In place of calculations or measurements, all entries below give a machine-learned model's estimate of what the named method would yield. Some random noise has been added.

Next is B substituting for Si sitting between the PtSn film and the Si(111) surface (remark: an idealized interface), where ML-r2SCAN puts the segregation energy (negative when the best interface site is more stable than a site inside the semiconductor) at about -0.8 eV.
In the case of Au(111) on TiSi2(111) (C49 structure) with 4.9e14 atoms/cm² of N between them (remark: not checked against measurements), the relaxed work of separation (cost per unit area of detaching the film, with the impurity on the more favourable face) from ML-r2SCAN is about 1.2 J/m².
For the segregation energy (final minus initial energy as the dopant leaves the semiconductor interior for the best interface site) for a single In atom replacing Si in the interfacial region of CoSi (FeSi type)/Si(110) (remark: an idealized interface), the ML-r2SCAN value is -1.5 eV.
Based on ML-HSE06, the defect-defect binding energy for In substituting for Ge and Mn at an interstitial site in adjacent positions in the SiGe (F-43m) lattice (remark: all defects neutral) is estimated at 1.3 eV.
The segregation energy obtained with ML-r2SCAN for an interstitial Pt atom at the interface that Si(110) forms with Hf2Cu (remark: an idealized interface) is -3.2 eV.
The interfacial segregation energy (energy at the preferred interface site, taking the semiconductor interior as zero) obtained with ML-r2SCAN for one Na atom in an interstitial position at the junction of TiB2 (AlB2 type) and Si(111) (remark: an idealized interface) is -0.6 eV.
For a system consisting of a film of Mo(110) on SiO2(0001) (quartz structure) with 4.9e14 atoms/cm² of N at the interface (remark: this method failed a lab check: a work of adhesion's change between two substrates), the ML-r2SCAN+rVV10 relaxed work of separation (cost per unit area of detaching the film, with the impurity on the more favourable face) is 0.4 J/m².
Checked the ML-HSE06 binding energy for Cr at a site normally held by Ge and interstitial Fe in adjacent positions in the quartz-type GeO2 lattice (remark: all defects neutral) and got 3.8 eV.
With ML-HSE06, the pair binding energy (neutral charge states, negative if unbound) for a pair of adjacent defects in SiGe (F-43m) comprising interstitial Sc and Se occupying one Ge site is about 1.01 eV.
